* SmLuTaVO₈ (No. 43), for T = 300 K: ML-r²SCAN lattice thermal conductivity κl in the absence of isotopic disorder 2.26 W/mK
* Ca₃Al₂O₆ (No. 139): ML-r²SCAN isotopically pure average lattice thermal conductivity at 300 K (r2SCAN, BTE) 7.1 W/mK